Neural-network predictions for real and hypothetical materials (not first-principles results).

[ML-r2SCAN+U+rVV10 and HSE06] monoclinic TaMnO5 (Cm): ε_inf = 4.61